# Predictions of a model fitted to DFT (not calculations)

tetragonal Y2GeMoSe8 in I-4, #82 was studied in ML-HSE06, where its reflectivity below the band gap equals 0.268. Within ML-r2SCAN+U and HSE06, Mn3Mo4Sn6O24 in P-1 is found to have a reflectivity below the band gap of 0.145. monoclinic K2MgSn2S6 in C2/m, #12 was studied in ML-HSE06, where its reflectivity below the band gap equals 0.139. monoclinic Cs2GeSe4 in C2/m, #12 was studied in ML-r2SCAN and r2SCAN+rVV10, where its reflectivity below the band gap equals 0.125. tetragonal Ba3U2P2O5 in I4/mmm, #139 was studied in ML-HSE06, where its reflectivity below the band gap equals 0.186. Within ML-HSE06, orthorhombic Rb2AgTaS4 in Fddd, #70 is found to have a reflectivity below the band gap of 0.100. monoclinic AlGeO2N in Cc, #9 was studied in ML-HSE06, where its reflectivity below the band gap equals 0.089. Within ML-r2SCAN+U and HSE06, triclinic BaMnO(SbO3) in P-1, #2 is found to have a reflectivity below the band gap of 0.103. cubic InSbO4 in Pn-3, #201 was studied in ML-r2SCAN, where its reflectivity below the band gap equals 0.123. Within ML-r2SCAN and r2SCAN+rVV10, orthorhombic ordered HfSe1.5Te0.5 in Pmn21, #31 is found to have a reflectivity below the band gap of 0.271. orthorhombic Sr2CaIn10As6P6 in I212121, #24 was studied in ML-HSE06, where its reflectivity below the band gap equals 0.269. Within ML-HSE06, hexagonal U3O8 is found to have a reflectivity below the band gap of 0.143. tetragonal CdBeSi2As4 in I-4, #82 was studied in ML-HSE06, where its reflectivity below the band gap equals 0.271. Within ML-r2SCAN, rhombohedral Ca3Al2TeS5 in R3, #146 is found to have a reflectivity below the band gap of 0.135. orthorhombic MnSb2Te4 in Pnma, #62 was studied in ML-r2SCAN and PBEsol+U, where its reflectivity below the band gap equals 0.431. Within ML-HSE06, Ag2SO4 in Fd-3m is found to have a reflectivity below the band gap of 0.083.